Surrogate-model predictions for known or invented materials (not calculations):

| crystal | space group | method | electron work function [eV] |
|---|---|---|---|
| monoclinic LuCoSi(30$\bar{1}$) slab | P2$_{1}$/m, No. 11 | ML-PBEsol | 3.9 |